# Output of a DFT surrogate for real and hypothetical materials (not first-principles results)

ML-r²SCAN+rVV10 predicts that amorphous 55.3In2O3-37.4SnO2-7.3Ga2O3 (mol%) (remark: a learned potential made the glass) has a Young's modulus E of 113 GPa.
ML-r²SCAN+rVV10 gives amorphous 84.7ZnO-5.8B2O3-9.5SiO2 (mol%) (remark: a learned potential made the glass) a Young's modulus E of 83 GPa.
ML-r²SCAN+rVV10 gives amorphous Ti53Al47 oxide (remark: a learned potential made the glass) a Young's modulus E of 142 GPa.
ML-r²SCAN+rVV10 predicts that amorphous Si56Mg29Na15 oxide (remark: a learned potential made the glass) has a Young's modulus E of 74 GPa.